Predictions of a model fitted to DFT (not calculations)

## orthorhombic Lu2Ca2SrGe in Cmcm, no. 63
ML-r2SCAN results
second-order elastic constant C12: 14 GPa

## tetragonal Ga4PtIr3Ba2 in P-4m2, no. 115
ML-r2SCAN results
second-order elastic constant C12: 68 GPa

## rhombohedral manganese antimony telluride in R-3m, no. 166
ML-r²SCAN+rVV10 results
second-order elastic constant C12: 24 GPa

## rhombohedral Ag2CoIrBa6 in R3, no. 146
ML-r2SCAN results
second-order elastic constant C12: 15 GPa

## K3CaNp2O9 in P-3m1
ML-r2SCAN results
second-order elastic constant C12: 60 GPa

## Hf4In4Ir3PtRh4 in F-43m
ML-r2SCAN results
second-order elastic constant C12: 173 GPa

## tetragonal Au2Sr5O8 in I4/mmm, no. 139
ML-r2SCAN results
second-order elastic constant C12: 103 GPa

## Lu2H3Cl3 in P-3c1
ML-r2SCAN results
second-order elastic constant C12: 33 GPa

## hexagonal PbCdYb in P-62m, no. 189
ML-r2SCAN results
second-order elastic constant C12: 33 GPa

## rhombohedral PdMn2C in R-3m, no. 166
ML-r2SCAN results
second-order elastic constant C12: 94 GPa

## hexagonal Mn3BiO8 in P63mc, no. 186
ML-r2SCAN results
second-order elastic constant C12: 87 GPa

## rhombohedral Co8NbHf3 in R3m, no. 160
ML-r2SCAN results
second-order elastic constant C12: 133 GPa